Output of a DFT surrogate for real and hypothetical materials.

We ran ML-r²SCAN+rVV10 on C₃₂H₂₆O₂ (P1̄) and found that its hole mass is 6.8 m_e.
When CsRb2TlBr4 (P2/m) is calculated with ML-r²SCAN+rVV10, the hole mass is 3.8 m_e.
When Ba₂TiO₄ (I4/mmm) is calculated with ML-r²SCAN+rVV10, the hole mass is 2.01 m_e.
When C₆H₁₂ZnN₂O₈ (Fdd2) is calculated with ML-r²SCAN+rVV10, the hole mass is 11.4 m_e.
We ran ML-r²SCAN+U on CaY2SnO6 (R3) and found that its hole mass is 5.5 m_e.
When Co₇SbP₈O₂₉ (P1̄) is calculated with ML-r²SCAN+U, the hole mass is 22.2 m_e.
When BaMnAu4F16 (P-4) is calculated with ML-r2SCAN, the hole mass is 27.9 m_e.
When Ba₂CdTe₂F₂ (P4̄m2) is calculated with ML-r²SCAN+rVV10, the hole mass is 0.93 m_e.